Learned estimates of DFT results (not first-principles results):

Calculations on Y3Si3O10F in P21/c with ML-DFT (r2SCAN) yield a me* of 0.61 m_0.
With ML-DFT (r2SCAN), we obtain for Ti2N in contact with O-terminated diamond(100) an interfacial energy per unit area (γ_int) of -4.67 J/m².
Calculations on KLiMgCl4 in Imma with ML-DFT (r2SCAN) yield a me* of 0.45 m_0.
Calculations on antisite Y on the Ba sublattice in orthorhombic barium yttrium oxide in Pnma (at the defect's most favorable μ limit) with ML-r2SCAN with HSE06 band edges (remark: further charges may be stable) yield an E_form (EF at midgap) of -0.64 eV.
With ML-DFT (r2SCAN), we obtain for 62Y2O3-31La2O3-7Ga2O3 glass (mol%) (remark: a learned potential made the glass) a formation energy per atom of -3.39 eV atom⁻¹.
Calculations on Ir2ZrSi in Pnma with ML-DFT (r2SCAN) yield a room-temperature resistivity of 89 μΩ cm.
Calculations on Mo in contact with 3C-SiC(110) with ML-DFT (r2SCAN) yield an interfacial energy per unit area (γ_int) of 2.31 J/m².
With ML-hybrid DFT (HSE06), we obtain for trigonal Ti2OSe2 in P-3m1 an estimated band-gap energy of 0.07 eV.